Estimates, from a fitted model

Columns: ML-estimated Debye characteristic temperature [K]; ML-estimated volume per atom V₀ [Å³ per atom]; ML-estimated modulus of compression [GPa]; ML-estimated highest phonon frequency [THz]; ML-estimated formation enthalpy [eV/atom]
HfNbS: 335 17.53 155 11 -1.10
SrSn3Pt: 199 25.6 70 5.4 -0.66
Au2Ba5O8: 264 17.77 87 17 -2.17
GaCoPO: 421 13.48 119 17 -1.18
GdGa2Pd5: 271 15.92 138 7.2 -0.80
K2Al2As3: 249 26.5 31.6 12 -0.70
CoIO: 198 20.3 32.4 18 -0.84
K3NbNi44: 408 12.21 155 9.3 -0.01
Hf0.88Nb0.12: 189 21.8 102 4.7 -0.03
CsHo2Au2P2: 199 24.3 62 8.4 -1.00
WAu: 280 16.21 246 5.1 0.19
P-3m1 CuIr2Te3.74S0.26: 160 22.6 75 7.9 -0.28
Ba1.9YCa0.1Cu3O6.85: 403 13.31 111 18 -2.15
CeHfSb: 197 26.8 73 5.3 -0.90
Ba3Sr2P2O2: 235 27.1 49.1 11 -1.96
NaAuSe3P: 154 24.9 22.8 13 -0.44